Nb-doped Pd at 800 K / ML-DFT (r2SCAN) / GB segregation free energy: -0.07 eV
Ba2Ni3CuAs4 (P-4m2) / ML-DFT (r2SCAN) / shear elastic modulus: 43.0 GPa
yttrium indium oxide/La0.5Y0.5ScO3, coherently strained to (001)-oriented LaSc0.25In0.75O3 / an ML model of a dielectric-dependent hybrid with spin–orbit coupling (remark: this method failed a lab check) / conduction band offset ΔE_c (positive if lower in YInO3): 1.36 eV
a-Al0.7Ta0.3O1.8/InAlAs2 heterojunction / ML-r2SCAN with hybrid band edges (remark: a learned potential made the glass; this method failed a lab check) / conduction band offset ΔE_c (positive if lower in InAlAs2): 1.62 eV
CuCdVO4 (Cmcm) / ML-DFT (r2SCAN) (remark: without LO-TO splitting) / ω_max(Γ): 848 cm^-1
Si0.84375Ge0.15625/Hg0.1875Zn0.5625Mg0.25S, coherently strained to (001)-oriented Ge / ML-HSE06 with spin–orbit coupling (remark: this method failed a lab check) / valence band offset ΔE_v (positive if lower in Hg0.1875Zn0.5625Mg0.25S): 1.36 eV
Zn3Sb4O6Cl6 (I-43m), Sb and Zn on each other's sites, charge: 0 / ML-DFT (r2SCAN) / swap energy ΔE_swap for two nearby atoms: 2.21 eV
CdZnTe2 (001) with a ScIn3 overlayer / ML-DFT (r2SCAN) / energy per unit interface area: 0.01 J/m2